compound; symmetry; method; estimated electronic band gap [eV]
ZrRuF8; Cmmm; ML-HSE06; 2.96